Estimates, from a fitted model

fwiw the ML-estimated work function φ of NaSc(CN2)2 is 8.37 electronvolts